Surrogate-model predictions

1. Pd3Sn(111)/cubic HfO2(111): ML-predicted r²SCAN+rVV10 (remark: this method failed a lab check: work of separation) interface separation energy 0.72 J/m2
2. NdCd(100)/YH2(111): ML-predicted r²SCAN+rVV10 interface separation energy 1.34 J/m2
3. AlAs(100)/AlP(100): ML-predicted r²SCAN+rVV10 interface separation energy 2.86 J/m2
4. Sr2Nb5O9(001)/NdSe2(100): ML-predicted r²SCAN+rVV10 (remark: this method failed a lab check: work of separation) interface separation energy 1.4 J/m2
5. ScNi2(110)/TaTe4(110): ML-predicted r²SCAN+rVV10 interface separation energy 2.52 J/m2
6. P6/mmm ThIr5(10-10) on P63/mmc Lu(10-10): ML-predicted r²SCAN+rVV10 interface separation energy 5.51 J/m2
7. Fd-3m MgAl2O4(100) on P4/nmm CaHI(001): ML-predicted r²SCAN+rVV10 interface separation energy 0.4 J/m2
8. I4/mcm Mo2B(101) on Pm-3m HoMg(100): ML-predicted r²SCAN+rVV10 interface separation energy 3.49 J/m2
9. P21/c Co2Al9(101) on Im-3m Li(111): ML-predicted r²SCAN+rVV10 interface separation energy 2.01 J/m2
10. Nb3Al2C(110)/V3Sb(110): ML-predicted r²SCAN+rVV10 interface separation energy 5.4 J/m2
11. hexagonal Co(0001)/ZnTe(111)A: ML-predicted r²SCAN+rVV10 (remark: this method failed a lab check: work of separation) interface separation energy 1.49 J/m2
12. Co(0001) on a KCl(001) (rock salt structure) substrate: ML-predicted r²SCAN+rVV10 (remark: this method failed a lab check: a work of adhesion's change between two substrates) work of interfacial separation per unit area 0.46 J/m2
13. Pt6Si5(001)/Os(0001): ML-predicted r²SCAN+rVV10 interface separation energy 4.62 J/m2
14. Nb5Si3(110)/HfB12(110): ML-predicted r²SCAN+rVV10 interface separation energy 4.93 J/m2
15. Fm-3m Ir(100) on F-43m NbFeSb(100): ML-predicted r²SCAN+rVV10 (remark: this method failed a lab check: work of separation) interface separation energy 4.85 J/m2
16. WC(10-10)/Zr2Si(001): ML-predicted r²SCAN+rVV10 interface separation energy 5.22 J/m2